Surrogate-model predictions for known or invented materials (not calculations).

Compound  Space group  System  Method  Remark  Result
WPd2Mg  Fm-3m  -  ML-DFT-r2SCAN  -  estimated band gap 0.00 eV
KSnPb3Se6  Fmmm  -  ML-DFT-r2SCAN  -  shear modulus 16.2 GPa
monolayer HfS2 on Al(111)  -  -  ML-r²SCAN+rVV10 with HSE06 band edges  this method failed a lab check  electron barrier 0.28 eV
junction between GaAsP (25% P) and InAsP (68.75% P), pseudomorphic on GaAs(001)  -  -  ML-HSE06 + SOC  this method failed a lab check  hole barrier from the first layer into the second -0.02 eV
Ca2Nb2O7  #33  -  ML-DFT-r2SCAN  -  estimated band gap 3.45 eV
a-TaSiScOx (Ta:Si:Sc = 52:43:5)  -  -  ML-DFT-r2SCAN  a learned potential made the glass  formation energy -2.97 eV/atom
Ir(001)/SrHfO3(001)  -  -  ML-r²SCAN+rVV10 with HSE06 band edges  -  electron barrier 2.54 eV
monoclinic As2Te3(001) on top of monoclinic Y2SiO5(20-1)  -  -  ML-r²SCAN+rVV10 with HSE06 band edges  -  valence offset (film less substrate) 3.05 eV
CaLa2ThN4  #139  (101) facet  ML-DFT-r2SCAN  -  ionization energy 2.71 eV
crystalline RuTi deposited on amorphous ZrO2  -  -  ML-DFT-r2SCAN  a learned potential made the glass; this method failed a lab check  effective work function 3.83 eV
amorphous B51Cu49 oxide  -  -  ML-r²SCAN with HSE06's shift  a learned potential made the glass; this method failed a lab check  estimated Tauc gap 4.14 eV
BaCoTe2O8  #12  -  ML-r²SCAN+U+rVV10 and HSE06  -  static dielectric constant 9.4
YFe2Al2B  #123  (101) facet  ML-DFT-r2SCAN  -  surface energy 1.89 J/m2
ZnRhON  Pmc21  (010) surface  ML-r²SCAN+rVV10  -  ionization energy 5.04 eV
Co5Sn7IrRh5  #35  (021) facet  ML-DFT-r2SCAN  -  surface energy 1.32 J/m2
Mg3Ga2Al2  #71  -  ML-DFT-r2SCAN  -  plasma frequency 7.21 eV
RaGdAl4Zn4CuS13  #2  (02-1) facet  ML-DFT-r2SCAN  -  surface energy 0.54 J/m2
Hf2Pd on AlN(000-1)  -  -  ML-DFT-r2SCAN  -  interface energy 1.73 J/m²
Be2V  #227  -  ML-DFT-r2SCAN  -  bulk modulus 147 GPa
Pd2B  #62  (001) facet  ML-DFT-r2SCAN  -  adsorption energy of CH3 by r2SCAN 0.30 eV
ordered ZnSiSb0.5P1.5  #5  N(P)  ML-r²SCAN with HSE06 band edges  further charges may be stable  transition level above valence band (0/-1) 1.45 eV
Zn12LaZrTi4O7P11  #7  -  ML-DFT-HSE06  -  formation energy -1.28 eV/atom
Zr5IrAu4  #123  -  ML-DFT-r2SCAN  -  estimated band gap 0.00 eV
W2ReC3  #194  (20-23) facet  ML-DFT-r2SCAN  -  surface energy 3.75 J/m2